Machine-learning estimates, not calculations

{"compound": "diamond-cubic Ge", "space_group": "Fd-3m", "system": "H at an interstitial site immediately neighbouring the Pt-on-Ge substitution", "method": "estimated HSE06", "binding energy (Fermi level at the valence band's top) [eV]": 0.83}
{"compound": "tetragonal SrTiO3", "space_group": "I4/mcm", "system": "vacancy of Ti next to interstitial Mn", "method": "ML-estimated HSE06", "charge-neutral pair binding energy [eV]": 5.48}
{"compound": "monoclinic ZrO2", "system": "nearest-neighbor pair of a Sr_Zr substitution and substitutional Cd on the Zr sublattice", "method": "estimated HSE06", "reaction energy gain for Cd_Zr(0) + Sr_Zr(0) → Cd_Zr–Sr_Zr(0) [eV]": 1.04}
{"compound": "c-Si", "system": "Lu_Si-Zn_Si pair", "method": "ML-estimated HSE06", "fixed-charge binding energy (q = +1) [eV]": 1.83}
{"compound": "beta-Ga2O3", "system": "nearest-neighbour pair of a vacancy left by a missing Ga atom and Li substituting for Ga", "method": "ML-estimated HSE06", "binding energy of the 0 complex [eV]": 1.21}
{"compound": "wurtzite BeO", "space_group": "P63mc", "system": "W on the Be sublattice and one P atom in place of a host O atom side by side", "method": "surrogate HSE06", "charge-conserving binding energy for P_O(-1) + W_Be(+1) → P_O–W_Be(0) [eV]": 2.36}
{"compound": "baddeleyite-type HfO2", "system": "Sc on Hf's site next to interstitial Na", "method": "ML-HSE06", "binding energy of the pair in charge state 0 [eV]": 0.53}
{"compound": "θ-Al2O3", "system": "C in place of one Al atom paired with substitutional N on the O sublattice", "method": "ML-estimated HSE06", "complex binding energy for total charge +1 [eV]": 1.13}
{"compound": "Hf0.5Zr0.5O2 in hafnia's polar orthorhombic form, with Hf and Zr in alternate (001) planes", "system": "B on Hf's site next to Y on Zr's site", "method": "estimated HSE06", "fixed-charge binding energy (q = +1) [eV]": 1.36}
{"compound": "cubic ZnTe", "system": "Sc on the Zn site paired with a Cl atom at an interstitial site", "method": "estimated HSE06", "binding energy of the +2 complex [eV]": 0.03}
{"compound": "beta-Si3N4", "system": "interstitial H next to interstitial N", "method": "ML-estimated HSE06", "binding energy of the complex formed via H_i(-1) + N_i(-3) → H_i–N_i(-4) [eV]": -0.56}
{"compound": "low quartz (SiO2)", "system": "Cu_i defect paired with Zn substituting for Si at nearest-neighbour distance", "method": "estimated HSE06", "pair binding energy (Zn_Si(-2) + Cu_i(+1) → Zn_Si–Cu_i(-1)) [eV]": 2.93}
{"compound": "4H-SiC", "space_group": "P63mc", "system": "single S atom replacing C immediately neighbouring the Li interstitial", "method": "ML-predicted HSE06", "binding energy evaluated at the valence band's top [eV]": -0.82}
{"compound": "tetragonal rutile SnO2", "system": "iron atom at an interstitial site beside tantalum at a tin site", "method": "ML-HSE06", "neutral complex dissociation energy [eV]": 0.17}
{"compound": "hexagonal La2O3", "system": "interstitial Be paired with an O_i interstitial", "method": "ML-estimated HSE06", "association energy for Be_i(+2) + O_i(0) → Be_i–O_i(+2) [eV]": 0.1}
{"compound": "crystalline InGaZnO4, with Ga and Zn ordered in rows", "system": "H_i defect directly beside substitutional Hf on the Ga site", "method": "surrogate HSE06", "fixed-charge binding energy for Hf_Ga(+1) + H_i(+1) → Hf_Ga–H_i(+2) [eV]": -0.14}
{"compound": "zinc-blende GaSb", "space_group": "F-43m", "system": "1NN complex of Cd at a site normally held by Ga with one F atom in place of a host Sb atom", "method": "surrogate HSE06", "energy lowering upon pairing, Cd_Ga(-1) + F_Sb(0) → Cd_Ga–F_Sb(-1) [eV]": 0.73}
{"compound": "zinc-blende CdTe", "system": "La_Cd substitution beside an Ag_Cd substitution", "method": "surrogate HSE06", "binding energy for Ag_Cd(-1) + La_Cd(+1) → Ag_Cd–La_Cd(0) [eV]": 0.31}
{"compound": "bixbyite In2O3", "space_group": "Ia-3", "system": "Ca_In-Cl_O complex", "method": "ML-predicted HSE06", "binding energy (positive if they attract) (Fermi level at the conduction band's bottom) [eV]": 0.6}
{"compound": "wurtzite GaN", "space_group": "P63mc", "system": "nearest-neighbour configuration of the Ga interstitial and La substituting for Ga", "method": "ML-predicted HSE06", "binding energy (positive if they attract) (Fermi level at mid-gap) [eV]": 0.96}
{"compound": "wurtzite AlN", "system": "Se_N-N_i complex", "method": "estimated HSE06", "binding energy associated with Se_N(+1) + N_i(-3) → Se_N–N_i(-2) [eV]": 2.06}
{"compound": "hafnon, HfSiO4", "system": "single Fe atom replacing Hf with Al occupying one Hf site as its nearest neighbour", "method": "ML-predicted HSE06", "stabilization energy of the pair in Al_Hf(-1) + Fe_Hf(-1) → Al_Hf–Fe_Hf(-2) [eV]": -0.2}
{"compound": "sinoite (Si2N2O)", "system": "nearest-neighbor pair of O substituting for N and a Cd_Si substitution", "method": "ML-estimated HSE06", "E_B (neutral) [eV]": 5.61}
{"compound": "rhombohedral LaAlO3", "system": "N_O-Li_i pair", "method": "surrogate HSE06", "equilibrium binding energy at mid-gap [eV]": 0.36}